Machine-learning estimates, not calculations

Formula	Method	Remark	Result
tetragonal BaCu2O2(001)/cubic CeO2(110) interface	ML-estimated r2SCAN+rVV10	-	work of separation (WoS) 1.35 J m-2
TiAl(101) in contact with ScB2(10−11) (aluminium diboride structure)	ML-estimated r2SCAN+rVV10	this method has passed no lab check, and failed one on pairs that react	interfacial cleavage energy 3.17 J m-2